Machine-learning estimates, not calculations

Compound  Theory  Remark  Result
ZnO(10-10) (P63mc) with a VIr3(100) (Pm-3m) overlayer  surrogate r2SCAN+rVV10  this method failed a lab check: work of separation  work of interfacial separation 2.63 J/m²
V2GaC(10-10) (P63/mmc) with a Cr3C2(001) (Pnma) overlayer  surrogate r2SCAN+rVV10  -  work of interfacial separation 3.29 J/m²
Re(0001) on a B-terminated aluminium diboride-structured TaB2(0001) substrate  surrogate r2SCAN+rVV10  this method has passed no lab check, and failed one on pairs that react  work of separation (WoS) 4.67 J/m²
Bi2Te2S(0001) (R-3m) with a Co(0001) (P63/mmc) overlayer  surrogate r2SCAN+rVV10  this method failed a lab check: work of separation  work of interfacial separation 0.98 J/m²
Ni3Se2(11-20) (R32) with a Zr3Al3C5(0001) (P63/mmc) overlayer  surrogate r2SCAN+rVV10  -  work of interfacial separation 3.39 J/m²
MoO3(100) (Pnma) with an Al(111) (Fm-3m) overlayer  surrogate r2SCAN+rVV10  this method failed a lab check: work of separation  work of interfacial separation 2.35 J/m²
MgPd(110) (Pm-3m) with a Ti5Se4(110) (I4/m) overlayer  surrogate r2SCAN+rVV10  -  work of interfacial separation 1.26 J/m²
HfO2(110) (Fm-3m) with a TiTc(110) (Pm-3m) overlayer  surrogate r2SCAN+rVV10  this method failed a lab check: work of separation  work of interfacial separation 2.15 J/m²
SrTiO3(100) (Pm-3m) with a ZnIn2Se4(001) (I-4) overlayer  surrogate r2SCAN+rVV10  -  work of interfacial separation 1.02 J/m²
Im-3m Ta(111) on I4/mmm Pr2O2Te(101)  surrogate r2SCAN+rVV10  this method failed a lab check: work of separation  work of interfacial separation 1.82 J/m²
Fm-3m VN(100) on F-43m InAs(100)  surrogate r2SCAN+rVV10  this method failed a lab check: work of separation  work of interfacial separation 0.76 J/m²
RuAl2(111) (Fddd) with a Ta2B(101) (I4/mcm) overlayer  surrogate r2SCAN+rVV10  this method failed a lab check: work of separation  work of interfacial separation 4.76 J/m²
BaAl2O4(10-10) (P6322) with an AlN(10-10) (P63mc) overlayer  surrogate r2SCAN+rVV10  -  work of interfacial separation 3.27 J/m²
RuO2(110) (P42/mnm) with an Ag(100) (Fm-3m) overlayer  surrogate r2SCAN+rVV10  -  work of interfacial separation 1.49 J/m²
MgIn2S4(100) (Fd-3m) with a ZrIr3(100) (Pm-3m) overlayer  surrogate r2SCAN+rVV10  this method failed a lab check: work of separation  work of interfacial separation 2.52 J/m²
ThIr5(0001) (P6/mmm) with a Sc3InN(100) (Pm-3m) overlayer  surrogate r2SCAN+rVV10  -  work of interfacial separation 4.67 J/m²
LaNi2(111) (Fd-3m) with a TiGa3(001) (I4/mmm) overlayer  surrogate r2SCAN+rVV10  -  work of interfacial separation 2.34 J/m²
CuZn(110) on a N-terminated antiperovskite-structured Ti3AlN(001) substrate  surrogate r2SCAN+rVV10  this method has passed no lab check, and failed one on pairs that react  work of separation (WoS) 2.38 J/m²
P6/mmm SrAg5(0001) on R-3m Al4C3(0001)  surrogate r2SCAN+rVV10  this method failed a lab check: work of separation  work of interfacial separation 1.43 J/m²
P63/mmc Be(10-11) on Pnma Pt2Ge3(100)  surrogate r2SCAN+rVV10  -  work of interfacial separation 2.88 J/m²
Ta(110) on O-ended PtCoO2(0001) (delafossite structure)  surrogate r2SCAN+rVV10  this method has passed no lab check, and failed one on pairs that react  work of separation (WoS) 5.25 J/m²
Nb(110) on an anti-CdI2-structured Nb2C(0001) substrate  surrogate r2SCAN+rVV10  this method has passed no lab check, and failed one on pairs that react  work of separation (WoS) 5.07 J/m²
Fe3O4(111) (Fd-3m) with a Ta3B2(100) (P4/mbm) overlayer  surrogate r2SCAN+rVV10  -  work of interfacial separation 3.94 J/m²
HfH2(101) (I4/mmm) with a NdSe(100) (Fm-3m) overlayer  surrogate r2SCAN+rVV10  -  work of interfacial separation 1.2 J/m²
Fddd TiSi2(001) on R-3m CaCN2(01-12)  surrogate r2SCAN+rVV10  this method failed a lab check: work of separation  work of interfacial separation 0.83 J/m²
La2SiO5(100) (P21/c) with a Ni(110) (Fm-3m) overlayer  surrogate r2SCAN+rVV10  this method failed a lab check: work of separation  work of interfacial separation 1.54 J/m²
Tm(0001) (P63/mmc) with a NdPt2(111) (Fd-3m) overlayer  surrogate r2SCAN+rVV10  -  work of interfacial separation 3.51 J/m²
ZrTe(10-11) (P-6m2) with a Pd3S(111) (Cmcm) overlayer  surrogate r2SCAN+rVV10  -  work of interfacial separation 3.02 J/m²
P63/mmc PtSb(10-10) on I4/mcm Cr5B3(101)  surrogate r2SCAN+rVV10  -  work of interfacial separation 2.91 J/m²
InPS4(100) (I-4) with a CaAl4O7(100) (C2/c) overlayer  surrogate r2SCAN+rVV10  -  work of interfacial separation 0.68 J/m²
HfSiS(001) (P4/nmm) with a Co(10-10) (P63/mmc) overlayer  surrogate r2SCAN+rVV10  -  work of interfacial separation 1.76 J/m²
Nb5B6(010) (Cmmm) with a Co2MnSi(111) (Fm-3m) overlayer  surrogate r2SCAN+rVV10  -  work of interfacial separation 5.15 J/m²